orthorhombic CuTlO (No. 36); ML-r²SCAN+U; hole mass 1.48 m_e
tetragonal Mo2Th7O16 (No. 139); ML-r2SCAN; hole mass 3.5 m_e